Machine-learning estimates, not calculations

crystal, method, work of separation [J m⁻²]
Pm-3m Ba3SnO(100) on P6/mmm TiB2(0001), ML-estimated r2SCAN+rVV10, 2.33